Properties predicted by machine learning for real and hypothetical materials:

ML-r²SCAN run on La2Co21B6 (No. 225) finished: volume per atom = 10.8 Å3/atom
ML-r²SCAN run on AgSb3Te2 (P-3m1) finished: volume per atom = 29.0 Å3/atom
ML-r²SCAN run on Mn2ZnSn (No. 44) finished: volume per atom = 16.7 Å3/atom
ML-r²SCAN run on GaSc2N2 (No. 160) finished: volume per atom = 13.3 Å3/atom